# Approximate values from a learned model

* cubic GaIrCu2 (110) (Fm-3m): ML-RPBE RPBE-calculated hydrogen adsorption energy ΔE_H* -0.40 eV
* amorphous Hf0.44Zr0.31Al0.25OxNy (N/(N+O) = 0.93): ML-r²SCAN (remark: a learned potential made the glass) εs 24.3
* monoclinic Ga2CoNa2O6 (C2/m): ML-r²SCAN+U average electron effective mass 9.4 m₀
* AgBr(100) [Fm-3m] grown on InSe(0001) [P63/mmc]: ML-r²SCAN+rVV10 with HSE06 band edges valence-band edge of AgBr above that of InSe 0.21 eV
* monoclinic ZrMg4HfCa4N8 (Cc), Li incorporated on the Mg sublattice (Li_Mg): ML-HSE (remark: further charges may be stable) (0/-) charge transition level above the VBM 0.36 eV
* amorphous Pb0.81Zn0.19O: ML-r²SCAN with HSE06's shift (remark: a learned potential made the glass; this method failed a lab check) predicted E_Tauc 2.60 eV
* tetragonal Ga2Pt9Sb (001) (P4/mmm): ML-r²SCAN work function φ 4.67 eV
* amorphous As54S35Se11: ML-HSE (remark: a learned potential made the glass) predicted band gap excluding tail states 2.27 eV
* ZnTiWO6 (P-31c): ML-HSE ε∞ 5.01
* rhombohedral H3OI (R3m): ML-HSE ε∞ 2.96
* RbNiO2 (P-1): ML-r²SCAN mh 5.8 m₀
* PbZr0.25Sn0.75O3/AgTaO3 on K0.5Na0.5TaO3(001): an ML model of a dielectric-dependent hybrid with spin–orbit coupling (remark: this method failed a lab check) valence-band edge of PbZr0.25Sn0.75O3 above that of AgTaO3 0.04 eV
* Nb2CS2/1L PdS2 contact: ML-r²SCAN+rVV10 unrelaxed interfacial cleavage energy 0.30 J/m^2
* Suzuki-type CdNa6Cl8, Li incorporated on the Cd sublattice (Li_Cd): ML-r²SCAN with HSE06 band edges (remark: further charges may be stable) (0/-) charge transition level above the VBM 1.24 eV
* orthorhombic Sn3ZnPr (010) (Cmmm): ML-RPBE RPBE-calculated chlorine adsorption energy ΔE_Cl* -1.01 eV
* triclinic C8H22Al2Cl2N2O8P2 (P-1): ML-HSE predicted VBM–CBM gap 7.04 eV
* Li2Te(110) [Fm-3m] contacted by Bi(01-15) [R-3m], coincidence cell 2: ML-r²SCAN+rVV10 with HSE06 band edges (remark: this method failed a lab check) barrier height ΦBn 1.58 eV
* amorphous Si0.72Al0.19B0.09OxNy (N/(N+O) = 0.51): ML-r²SCAN (remark: a learned potential made the glass) εs 6.78
* bilayer Ga2V5: ML-r²SCAN+rVV10 (remark: this method failed a lab check) interfacial work of separation 0.425 J/m^2
* monoclinic PrKGeSe4 (P21): ML-r²SCAN+rVV10 bulk modulus B0 24.1 GPa
* Ni2Si(101) [Pnma] deposited on BaNiF6(11-20) [R-3m]: ML-r²SCAN+rVV10 (remark: this method failed a lab check) separation work 1.71 J/m^2
* monolayer MoS2 on Pt(110): ML-r²SCAN+rVV10 unrelaxed interfacial cleavage energy 1.75 J/m^2
* Pm-3m ThRh3(110) on Pnma Bi2S3(100): ML-r²SCAN+rVV10 with HSE06 band edges (remark: this method failed a lab check) barrier height ΦBn 0.11 eV
* orthorhombic Sr7In14SiRu20 (021) (Fddd): ML-r²SCAN work function φ 3.56 eV